formula & space group & method & Debye temperature [K] \\
\hline
Sc$_{2}$RhAl & Fm$\bar{3}$m & ML-r²SCAN & 364 \\
Sr2CaAl9 & R-3m & ML-r²SCAN & 403 \\
Cd$_{2}$Si$_{3}$Se$_{8}$ & P$\bar{4}$ & ML-r²SCAN & 215 \\
Zr$_{6}$Fe$_{6}$Ni$_{3}$Ru$_{2}$ & P6$_{3}$/mmc & ML-r²SCAN & 392 \\